Neural-network predictions for known or invented materials (not first-principles results).

## rhombohedral KLaTe2(10-14)/trigonal SnSe2(0001) heterojunction
ML-r2SCAN+rVV10 with HSE06 band edges results
VBO (KLaTe2 relative to SnSe2): 1.02 eV

## tetragonal CuGaS2(101)/tetragonal LaSF(001) heterojunction
ML-r2SCAN+rVV10 with HSE06 band edges results
VBO (CuGaS2 relative to LaSF): 1.35 eV

## cubic RbBr(100)/tetragonal CuGaS2(110) heterojunction
ML-r2SCAN+rVV10 with HSE06 band edges results
VBO (RbBr relative to CuGaS2): -1.78 eV

## trigonal SrZn2As2(0001)/cubic Mg2Si(111) heterojunction
ML-r2SCAN+rVV10 with HSE06 band edges results
VBO (SrZn2As2 relative to Mg2Si): -0.10 eV

## tetragonal CoF2(101)/rhombohedral RbTmS2(10-14) heterojunction
ML-r2SCAN+rVV10 with HSE06 band edges results
remark: 4f levels left out
VBO (CoF2 relative to RbTmS2): -1.50 eV

## cubic LaAlO3(110)/cubic AlP(110) heterojunction
ML-r2SCAN+rVV10 with HSE06 band edges results
VBO (LaAlO3 relative to AlP): -3.09 eV

## trigonal HfSe2(0001)/SiC(110) (F-43m) heterojunction, fit 2
ML-r2SCAN+rVV10 with HSE06 band edges results
VBO (HfSe2 relative to SiC): 0.74 eV

## cubic CdF2(110)/cubic C(110) heterojunction
ML-r2SCAN+rVV10 with HSE06 band edges results
VBO (CdF2 relative to C): -2.25 eV